Neural-network predictions for possibly hypothetical materials (not first-principles results).

[ML-r2SCAN on a learned potential's paths] cubic NiRuZnGa (space group #216), Ru vacancy migration, path: the easiest: migration barrier = 2.6 eV
[ML-r2SCAN on a learned potential's paths] CoSn2 (space group Fm-3m), Sn migration by the interstitial mechanism, path: the easiest: migration barrier = 0.6 eV
[ML-r2SCAN on a learned potential's paths] Y4MgRh3O12 (space group P-1), O migration by the vacancy mechanism, path: the easiest: migration barrier = 1.1 eV
[ML-r2SCAN+rVV10 on a learned potential's paths] rhombohedral LaYGeSe (space group #160), Se vacancy migration, path: the easiest: migration barrier = 2.5 eV
[ML-r2SCAN on a learned potential's paths] cubic Cd4SeS3 (space group #215), Cd vacancy migration, ion charge: 2, path: the easiest: migration barrier = 0.9 eV
[ML-r2SCAN+U on a learned potential's paths] monoclinic Mn3Zn3Sn2Ge4O18 (space group #15), Mn vacancy migration, ion charge: 2, path: the easiest: migration barrier = 1.3 eV
[ML-r2SCAN on a learned potential's paths] tetragonal SrB4 (space group #127), B vacancy migration, path: the easiest: migration barrier = 1.8 eV
[ML-r2SCAN+U on a learned potential's paths] orthorhombic Fe2ZnS4 (space group #62), Fe interstitial migration, ion charge: 2, path: the easiest: migration barrier = 0.8 eV
[ML-HSE06 on a learned potential's paths] tetragonal Mg3BeS4 (space group #121), Mg vacancy migration, ion charge: 2, path: the easiest: migration barrier = 0.7 eV
[ML-r2SCAN on a learned potential's paths] Cs2ZrO3 (space group Cmme), Cs migration by the vacancy mechanism, charge: 2, path: the easiest: migration barrier = 0.5 eV
[ML-r2SCAN on a learned potential's paths] PtSi (space group P213), Si migration by the interstitial mechanism, path: the easiest: migration barrier = 0.4 eV
[ML-r2SCAN on a learned potential's paths] hexagonal Gd5Si3O (space group #193), O vacancy migration, path: the easiest: migration barrier = 2.0 eV
[ML-r2SCAN+rVV10 on a learned potential's paths] tetragonal Bi2SeS2 (space group #129), Se vacancy migration, ion charge: -2, path: the easiest: migration barrier = 0.9 eV
[ML-r2SCAN+U on a learned potential's paths] monoclinic Mg2Ni3Ge5O10 (space group #4), O vacancy migration, ion charge: -2, path: the easiest: migration barrier = 1.0 eV
[ML-r2SCAN on a learned potential's paths] monoclinic Hf2Zr2N3 (space group #12), N interstitial migration, path: the easiest: migration barrier = 1.6 eV
[ML-r2SCAN on a learned potential's paths] orthorhombic V2CoNi6 (space group #69), vanadium interstitial migration, path: the easiest: migration barrier = 0.8 eV